ML estimates for possibly hypothetical materials.

compound  symmetry  system  theory  remark  result
VTa3C4 (vanadium tantalum carbide)  Cmmm  neutral Vac_C center, C-rich  ML-r2SCAN  -  defect formation energy 0.29 eV
non-crystalline In53S47  -  -  ML-r2SCAN+rVV10  a learned potential made the glass  mass per unit volume 5.25 g/cc
Ba3Au2Ti2As4  P-3m1  -  ML-r2SCAN+rVV10  -  modulus of rigidity (G) 27.7 GPa
Ge with an Al0.7Sc0.3O1.29N0.14 overlayer  -  -  ML-r2SCAN with hybrid band edges  a learned potential made the glass; this method failed a lab check  conduction band discontinuity (Al0.7Sc0.3O1.29N0.14 minus Ge) 2.69 eV